Estimates, from a fitted model

For each compound: ML-estimated band gap [eV]; ML-estimated atomic volume [Å³]; ML-estimated thermal conductivity [W/(m K)]; ML-estimated formation enthalpy [eV/at.]; ML-estimated Debye temperature [K]
NaCu3TiSe4 is 1.8 22 1.38 -0.76 215
Ca2Zn2As2O is 1.5 18.9 2.11 -1.40 330
Cs2KVS4 is 2.3 33 0.80 -1.33 160
In1.99Sn0.01O3 is 3.3 12.8 11.1 -1.91 420
Na0.98Fe0.6Co0.4O2 is 1.7 10.4 6.4 -1.74 544
In8S2.65Te12.35 is 1.1 32 0.64 -0.38 164
FeZnB0.8Sm0.2O4 is 2.3 10.2 4.78 -2.19 538
Ga4Fe4Ag2HgS12 is 1.6 21 1.51 -0.65 257
SnS0.8O0.2Se is 1.6 24 1.90 -0.54 196
SnSe0.87S0.1I0.009O0.021 is 0.9 27 0.85 -0.45 188
Sm(AgSe)3 is 1.1 23 0.462 -0.85 185
NaBa3NbSe6 is 1.8 30 0.56 -1.73 180
Ge0.15B0.85 (R-3m, #166) is 1.4 9.9 36.0 0.18 680
TiCo0.18Ni0.82O3 is 2.3 10.1 3.68 -2.48 592
AgScSe2 is 1.3 22 1.08 -1.24 216
Zn0.99Cu0.01O is 3.2 12.0 31.5 -1.80 422